Learned estimates of DFT results for real and hypothetical materials (not calculations)

## Y4PdPt3(010) slab (Pmm2)
an ML model of the study of adsorption in HSE06 (starting from r2SCAN's structures) results
HSE06 adsorption energy of CO: -1.43 eV

## ScTi(0001) slab (P-6m2)
ML-RPBE results
RPBE adsorption energy of O: -3.45 eV

## Hf2CP(10-14) slab (R-3m)
an ML model of the study of adsorption in HSE06+D4 (starting from r2SCAN's structures) results
energy change on oxygen adsorption using the HSE06 hybrid functional with Grimme's D4 dispersion: -0.28 eV

## ZrHgCd(210) slab (Pnma)
an ML model of the study of adsorption in HSE06+D4 (starting from r2SCAN's structures) results
energy of adsorption of OH from the D4-corrected HSE06 hybrid functional: -1.56 eV

## Ba6Ir5Pd9 (Pm-3m), (111) surface
ML-RPBE results
*OH adsorption energy ΔE from RPBE: -0.91 eV

## Sc3TaN4(100) slab (Pm-3m)
ML-RPBE results
RPBE adsorption energy of N: 0.48 eV

## Y5Rh4Si10 (P4/mbm), (110) surface
ML-BEEF-vdW, on RPBE's structures results
adsorption energy ΔE_ads of CO calculated with the BEEF-vdW functional: -1.50 eV

## CoTiTaO6(20-1) slab (C2/m)
an ML model of the study of adsorption in HSE06+D4 (starting from r2SCAN's structures) results
energy change on oxygen adsorption using the HSE06 hybrid functional with Grimme's D4 dispersion: 3.51 eV

## Sc2ZrGa4(103) slab (Immm)
an ML model of the study of adsorption in HSE06+D4 (starting from r2SCAN+rVV10's structures) results
energy change on oxygen adsorption using the HSE06 hybrid functional with Grimme's D4 dispersion: -2.21 eV

## Co3NiAu5(109) slab (I4mm)
an ML model of the study of adsorption in HSE06+D4 (starting from r2SCAN's structures) results
energy change on hydrogen adsorption using the HSE06 hybrid functional with Grimme's D4 dispersion: -0.46 eV

## YSc2Ni(101) slab (Pnma)
ML-r²SCAN results
E_ads(H) from r2SCAN: -1.20 eV

## MgZr2O (P4mm), (001) surface
ML-r²SCAN results
E_ads(O) from r2SCAN: -2.01 eV

## YAsO4 (I41/amd), (101) surface
an ML model of the study of adsorption in HSE06+D4 (starting from r2SCAN's structures) results
energy change on hydrogen adsorption using the HSE06 hybrid functional with Grimme's D4 dispersion: 0.82 eV

## PbHfO4(010) slab (P2/c)
an ML model of the study of adsorption in HSE06+D4 (starting from r2SCAN's structures) results
energy change on hydrogen adsorption using the HSE06 hybrid functional with Grimme's D4 dispersion: -1.89 eV

## Sr3CoCu2(010) slab (Cmcm)
ML-r²SCAN results
E_ads(H) from r2SCAN: -0.57 eV

## Zr6CuGa (Pm-3), (111) surface
ML-r²SCAN results
DFT-r2SCAN OH adsorption energy: -2.53 eV

## Sr2CoPdIn4(100) slab (Amm2)
ML-r²SCAN results
DFT-r2SCAN CO adsorption energy: -1.53 eV

## V5Te4(110) slab (I4/m)
ML-RPBE results
RPBE adsorption energy of H: 0.52 eV

## Ba2NbOS3(031) slab (Immm)
ML-r²SCAN results
E_ads(H) from r2SCAN: -0.24 eV

## Sr2MgPd2 (C2/m), (010) surface
ML-RPBE results
RPBE adsorption energy of N: 0.27 eV

## Mn4Pt5 (I4/mmm), (301) surface
ML-RPBE results
RPBE adsorption energy of H: -0.40 eV

## Ba2Ni3N2(001) slab (Cmce)
an ML model of the study of adsorption in HSE06 (starting from r2SCAN's structures) results
ΔE_Cl* (HSE06): -2.61 eV

## LiBi2As(113) slab (P4mm)
ML-r²SCAN results
E_ads(H) from r2SCAN: 0.17 eV

## NiPt4S5(101) slab (P4_2/mmc)
ML-r²SCAN results
E_ads(F) from r2SCAN: -0.01 eV